Estimates, from a fitted model

For each compound: ML-estimated electrical resistivity [μΩ cm]; ML-estimated room-temperature thermal conductivity [W/(m K)]; ML-estimated hardness [gigapascals]; ML-estimated Debye temperature θ_D [kelvins]
BaFe2Ga9: 152 5.6 4.30 303
Pb3Bi2O: 95 8.5 0.87 115
GaN3Ti4: 117 8.2 2.69 699
Zr2Al0.33Sn0.67C (P6_3/mmc, No. 194): 43.4 21.5 4.27 451
Ni8Co11: 5.8 133 1.58 455
Bi2Sr: 73 11.0 1.21 148
Ta2.1Ti0.9AlC2: 47.4 23.3 5.6 507
Co9BaP5: 117 2.69 10.1 439
Eu4MgFe: 165 0.97 0.86 151
Ce0.94Al4Fe0.06Bi2Au: 81 10.4 2.73 211
RuHg2Zr: 39.7 20.6 2.68 199
PbPd: 24.3 31.6 1.92 168
RhFe4: 21.0 40.7 3.37 383
Hf2Sn5: 46.0 17.6 3.07 260